Properties predicted by machine learning for known or invented materials (not calculations):

Compound, Symmetry, Method, Formation energy per atom [eV atom⁻¹]
monoclinic Be2LaNdO5, No. 9, ML-r²SCAN, -3.34